Machine-learning estimates, not calculations

ML-estimated HSE06 run on wurtzite GaN [P63mc], In on Ga's site next to a vacancy of Ga finished: binding energy (positive if they attract) (In_Ga(0) + v_Ga(+1) → In_Ga–v_Ga(+1)) = 0.08 eV
ML-estimated HSE06 run on monoclinic hafnium oxide, oxygen self-interstitial paired with an iron-on-hafnium substitution (O_i–Fe_Hf) finished: binding energy (positive if they attract) (Fe_Hf(-2) + O_i(-2) → Fe_Hf–O_i(-4)) = -0.48 eV